{"compound": "Al2As3K3", "space_group": "P2_1/m", "system": "Au dopant on an Al site (Au_Al)", "method": "ML-r2SCAN+rVV10 with HSE06 band edges", "remark": "further charges may be stable", "(0/-1) CTL above the VBM [eV]": 0.79}
{"compound": "MgGa2O4", "space_group": "Imm2", "method": "ML-r2SCAN", "estimated bandgap energy [eV]": 3.01}
{"compound": "CoGeIrPt5Ta", "space_group": "P-42m", "method": "ML-r2SCAN", "bulk modulus [GPa]": 249}
{"compound": "monolayer SnS/Sc(0001) interface", "method": "ML-r2SCAN+rVV10", "unrelaxed work of separation W_sep [J m⁻²]": 4.67}
{"compound": "amorphous SiO2/HfO2 with a mixed-oxide dipole layer (75% Te, 25% Nb)", "method": "ML-r2SCAN", "remark": "a learned potential made the glass; this method failed a lab check; the HfO2 is largely crystalline", "change in threshold voltage [V]": -0.803}
{"compound": "HfPaTc2", "space_group": "Fm-3m", "system": "neutral Pa vacancy (V_Pa), protactinium-rich environment", "method": "ML-r2SCAN+rVV10", "E_f [eV]": 3.21}
{"compound": "O4Sn2Zr", "space_group": "C2/c", "method": "ML-r2SCAN+rVV10", "heat of formation [eV/atom]": -2.39}
{"compound": "ordered Ba0.4Sr0.6YAlO4", "space_group": "P-1", "method": "an ML model of an optimally tuned hybrid", "estimated bandgap energy [eV]": 7.22}